Approximate values from a learned model for known or invented materials (not simulated directly)

| compound | space group | theory | result |
|---|---|---|---|
| Ca3MgRuO6 | R-3c | ML-r²SCAN | Poisson's ratio ν 0.277 |
| Sr2Co6Sb | P-3m1 | ML-r²SCAN | ⟨ε2^inter⟩ (800–2500 nm) 29.2 |